Surrogate-model predictions

{"compound": "body-centered cubic tantalum(110) grown on cubic TaIr3(110)", "method": "ML-predicted r2SCAN+rVV10", "W_sep [J/m2]": 6.01}
{"compound": "cubic cadmium sulfide (110) grown on orthorhombic silver sulfate (011)", "method": "ML-predicted r2SCAN+rVV10", "W_sep [J/m2]": 0.95}
{"compound": "ruthenium aluminide (110) coating on magnesium titanate (0001)", "method": "ML-predicted r2SCAN+rVV10", "remark": "this method failed a lab check: a work of adhesion's change between two substrates", "W_sep [J/m2]": 0.94}
{"compound": "B2 thorium monotelluride (100) grown on tetragonal cadmium tin phosphide (100)", "method": "ML-predicted r2SCAN+rVV10", "remark": "this method failed a lab check: work of separation", "W_sep [J/m2]": 2.79}
{"compound": "hexagonal titanium diboride (10-12) grown on antiferroelectric lead zirconate (001)", "method": "ML-predicted r2SCAN+rVV10", "remark": "this method failed a lab check: work of separation", "W_sep [J/m2]": 2.55}
{"compound": "cubic hafnium carbide (100) grown on cubic holmium monotelluride (100)", "method": "ML-predicted r2SCAN+rVV10", "W_sep [J/m2]": 1.13}
{"compound": "I4/mmm In(001) on Pca21 ZrO2(100)", "method": "ML-predicted r2SCAN+rVV10", "remark": "this method failed a lab check: work of separation", "W_sep [J/m2]": 0.42}
{"compound": "hexagonal ruthenium(10-11) grown on hexagonal aluminum diboride (0001)", "method": "ML-predicted r2SCAN+rVV10", "W_sep [J/m2]": 5.48}
{"compound": "monoclinic Ta2Se3(10-1) grown on hexagonal titanium monoselenide (10-10)", "method": "ML-predicted r2SCAN+rVV10", "W_sep [J/m2]": 0.39}
{"compound": "La(111) on BaO-ended BaSnO3(001) (cubic perovskite structure)", "method": "ML-predicted r2SCAN+rVV10", "remark": "this method failed a lab check: a work of adhesion's change between two substrates", "W_sep [J/m2]": 1.21}
{"compound": "C2/c Ta2O5(100) on I4122 CdAs2(110)", "method": "ML-predicted r2SCAN+rVV10", "W_sep [J/m2]": 0.74}
{"compound": "hexagonal ruthenium(10-10) grown on rhombohedral strontium nitride bromide (0001)", "method": "ML-predicted r2SCAN+rVV10", "remark": "this method failed a lab check: work of separation", "W_sep [J/m2]": 0.61}
{"compound": "orthorhombic germanium selenide (001) grown on cubic rubidium fluoride (100)", "method": "ML-predicted r2SCAN+rVV10", "W_sep [J/m2]": 0.2}
{"compound": "WC-type zirconium monotelluride (11-20) grown on body-centered cubic vanadium(100)", "method": "ML-predicted r2SCAN+rVV10", "W_sep [J/m2]": 2.26}
{"compound": "monoclinic Ba2ZnO3(010) grown on hexagonal indium nitride (11-20)", "method": "ML-predicted r2SCAN+rVV10", "W_sep [J/m2]": 1.32}
{"compound": "tetragonal dicobalt boride (101) grown on hexagonal scandium monotelluride (10-10)", "method": "ML-predicted r2SCAN+rVV10", "W_sep [J/m2]": 1.73}